{"formula": "La6AgGa2", "sg": "Amm2", "xc": "ML-r2SCAN", "minimum plasma frequency [eV]": 1.5}
{"formula": "TaV5Cr4", "sg": "P4/mmm", "xc": "ML-r2SCAN", "minimum plasma frequency [eV]": 3.4}
{"formula": "La2IrPt3Pb4", "sg": "P-4m2", "xc": "ML-r2SCAN", "minimum plasma frequency [eV]": 2.5}
{"formula": "CaScGa2Al2", "sg": "P-3m1", "xc": "ML-r2SCAN", "minimum plasma frequency [eV]": 3.6}
{"formula": "Ta21Mn2Zn3Cu4", "sg": "Cmmm", "xc": "ML-r2SCAN", "minimum plasma frequency [eV]": 2.2}
{"formula": "Ag3Mg2O7", "sg": "P-4m2", "xc": "ML-r2SCAN", "minimum plasma frequency [eV]": 0.8}
{"formula": "Nd5Ta3C4", "sg": "P4/mbm", "xc": "ML-r2SCAN", "minimum plasma frequency [eV]": 1.7}
{"formula": "La2Ag3AuAl4", "sg": "P-4m2", "xc": "ML-r2SCAN", "minimum plasma frequency [eV]": 3.8}
{"formula": "ordered Sr0.4Ca0.6MgAg", "sg": "R3c", "xc": "ML-r2SCAN", "minimum plasma frequency [eV]": 3.4}
{"formula": "BaAu4Al2", "sg": "I4/mmm", "xc": "ML-r2SCAN", "minimum plasma frequency [eV]": 4.6}
{"formula": "Mg2Ba4Bi3", "sg": "P-1", "xc": "ML-r2SCAN+rVV10", "minimum plasma frequency [eV]": 0.8}
{"formula": "Pa3ZnC", "sg": "Pnma", "xc": "ML-r2SCAN", "minimum plasma frequency [eV]": 1.8}
{"formula": "Mg2Pd10H", "sg": "Cmm2", "xc": "ML-r2SCAN", "minimum plasma frequency [eV]": 3.5}
{"formula": "CaTi5ZnGe5", "sg": "Pbcn", "xc": "ML-r2SCAN", "minimum plasma frequency [eV]": 1.4}
{"formula": "Ba9Sr3Ca7Cu7Sb14", "sg": "I-42m", "xc": "ML-r2SCAN", "minimum plasma frequency [eV]": 0.2}
{"formula": "Gd3Al3Bi2Pt", "sg": "Pmmn", "xc": "ML-r2SCAN+rVV10", "minimum plasma frequency [eV]": 1.8}
{"formula": "YCu5SbAs2", "sg": "P4/nmm", "xc": "ML-r2SCAN", "minimum plasma frequency [eV]": 3.2}
{"formula": "Dy7Ni2S2", "sg": "Imm2", "xc": "ML-r2SCAN", "minimum plasma frequency [eV]": 1.0}
{"formula": "Ti4Cr", "sg": "R-3m", "xc": "ML-r2SCAN", "minimum plasma frequency [eV]": 2.2}
{"formula": "Ni3P", "sg": "I-4", "xc": "ML-r2SCAN", "minimum plasma frequency [eV]": 2.1}
{"formula": "Th6MnAs2", "sg": "P-62m", "xc": "ML-r2SCAN", "minimum plasma frequency [eV]": 2.0}
{"formula": "TaFeRh2", "sg": "P4/mmm", "xc": "ML-r2SCAN", "minimum plasma frequency [eV]": 4.4}
{"formula": "CrPd9Cu2", "sg": "P4/mmm", "xc": "ML-r2SCAN", "minimum plasma frequency [eV]": 3.6}
{"formula": "Sr2AuSi3", "sg": "Fmmm", "xc": "ML-r2SCAN", "minimum plasma frequency [eV]": 1.3}
{"formula": "WFeIr2", "sg": "P4/mmm", "xc": "ML-r2SCAN", "minimum plasma frequency [eV]": 4.2}
{"formula": "Cs5Au4Si2", "sg": "P2/m", "xc": "ML-r2SCAN", "minimum plasma frequency [eV]": 0.9}
{"formula": "Y2Pt9Ge3", "sg": "P1", "xc": "ML-r2SCAN", "minimum plasma frequency [eV]": 2.2}
{"formula": "Ca2PtSi2", "sg": "P4/mbm", "xc": "ML-r2SCAN", "minimum plasma frequency [eV]": 2.2}
{"formula": "Mg6Al2ZnIn12Ag3", "sg": "R3", "xc": "ML-r2SCAN", "minimum plasma frequency [eV]": 5.0}
{"formula": "BaLaCuAg3Sn4", "sg": "Cmm2", "xc": "ML-r2SCAN", "minimum plasma frequency [eV]": 2.7}
{"formula": "Y8Sr", "sg": "P-62m", "xc": "ML-r2SCAN", "minimum plasma frequency [eV]": 1.2}
{"formula": "LaMnCoC2", "sg": "I-4m2", "xc": "ML-r2SCAN", "minimum plasma frequency [eV]": 2.8}